These calculated values have been blurred a little, so none is exact

Q: What does approximate HSE06 hybrid DFT give for a N-for-O substitution next to a Sr-for-Hf substitution in polar orthorhombic HfO$_2$ (Pca2$_1$, No. 29) (remark: the host may rearrange around N_O–Sr_Hf(+5); N_O–Sr_Hf(+5) may not be converged; the host may rearrange around N_O(+7); N_O(+7) may not be converged; the host may rearrange around Sr_Hf(+2))?
A: The binding energy (positive if they attract) (Fermi level at the host's own trapped hole's level) is 1.13 eV.

Task: estimate the approximate HSE06 hybrid DFT result for an Al vacancy next to interstitial H in θ-Al$_2$O$_3$ (C2/m, No. 12) (remark: v_Al(+2) can rearrange into a lower defect; the host may rearrange around v_Al(+2)).
Answer: binding energy (positive if they attract) (Fermi level at the valence band's top) 0.12 eV